These calculated values have been blurred a little, so none is exact.

The table lists the approximate r2SCAN+rVV10 interface separation energy for a rhombohedral BaSiF6 (10-10)/ferroelectric orthorhombic HfO2 (100) stack as 0.56 J/m^2.
Modelling an In–In defect pair (In(Ge)–In(Ge)) in germanium with approximate HSE06, one finds that the binding energy Eb (energy released on pairing) for neutral defects is about -0.3 eV.
The entry for B on N's site next to Si on B's site in h-BN (P63/mmc) records the approximate PBE0 binding energy Eb (energy released on pairing) for (B(N)-Si(B)) (q = +1) formed from B(N) (q = 0) + Si(B) (q = +1) as about 0.41 eV.
Going by approximate PBE0, the (+2/+1) CTL above the VBM for Hf-site Mg (Mg(Hf)) in monoclinic hafnia (P2_1/c) (remark: the host may rearrange around Mg_Hf(+2); the host may rearrange around Mg_Hf(+1)) should be -0.04 eV.
The approximate HSE06 value of the binding energy Eb (energy released on pairing) for neutral defects for an In–Nb defect pair (In(Sn)–Nb(Sn)) in rutile stannic oxide is 2.9 eV.
Entry for a F–Sn defect pair (F(O)–Sn(Zn)) in zinc(II) oxide: approximate HSE06 binding energy Eb (energy released on pairing) for p-type limit, EF = Ev = -1.5 eV.
The short answer is that the approximate r2SCAN energy of segregation per defect for the C-decorated Σ9(221) GB of Mo (interstitial position 1) is about -1.73 eV.
Approximate HSE06 puts the binding energy Eb (energy released on pairing) for neutral defects for a vacancy–vacancy defect pair (V(Ca)–V(F)) in calcium fluoride (Fm-3m) (remark: the host may rearrange around v_Ca(0)) at about 7.8 eV.
